Estimated by a model fitted to DFT

1. SiO2 (space group P3221), +1 state of the Sb interstitial, α-quartz: surrogate HSE06 activation energy for migration 0.5 eV
2. bixbyite In2O3, nearest-neighbor pair of Ca in place of one In atom and a Ca atom occupying an In site: estimated HSE06 (remark: shallow levels aren't counted) position of the 0/-1 level above the VBM 1.18 eV
3. Hf0.5Zr0.5O2 in hafnia's polar orthorhombic form, with Hf and Zr in alternate (001) planes, Li in place of one Hf atom paired with a vacancy on the O site: ML-HSE06 Fermi-level-dependent binding energy at mid-gap 2.21 eV
4. C54 TiSi2, B_Ti-V_Ti pair: surrogate r2SCAN long-range migration barrier 3.66 eV
5. germanium, complex of substitutional Se on the Ge site and interstitial Cl at nearest-neighbour separation: ML-predicted HSE06 fixed-charge binding energy for Se_Ge(+2) + Cl_i(0) → Se_Ge–Cl_i(+2) 0.34 eV
6. alpha-Al2O3, interstitial Cu beside interstitial Cl: surrogate HSE06 reaction energy gain for Cl_i(+1) + Cu_i(+2) → Cl_i–Cu_i(+3) -0.31 eV
7. w-AlN, La-for-Al substitution neighboring interstitial vanadium: ML-predicted HSE (remark: shallow levels aren't counted) (2+/+) level's depth below the conduction band minimum 2.83 eV
8. rutile TiO2 (space group P42/mnm), Cl at an interstitial site adjacent to a single La atom replacing Ti: ML-predicted HSE06 binding energy (positive if they attract) (La_Ti(-1) + Cl_i(-1) → La_Ti–Cl_i(-2)) 0.27 eV
9. m-HfO2, tungsten at a hafnium site beside substitutional bromine on the oxygen sublattice: surrogate HSE06 binding energy of the pair in charge state -4 1.36 eV
10. wurtzite GaN (space group P63mc), Mg at a site normally held by Ga adjacent to one Ba atom in place of a host Ga atom: ML-estimated HSE06 neutral-state association energy 1.26 eV
11. 4H-SiC, Si-site O with an adjacent Si vacancy in charge state -2: ML-predicted r2SCAN energy barrier for diffusion (excluding formation) 6.28 eV
12. cubic InP (space group F-43m), O-on-P substitution directly beside Ti on the In sublattice: ML-estimated HSE06 (remark: shallow levels aren't counted) thermodynamic +1/0 level above the valence band 0.95 eV